# Learned estimates of DFT results

Mg(0001)/MoS₂ monolayer
functional: ML-r²SCAN+rVV10
unrelaxed work of separation: 0.64 J/m²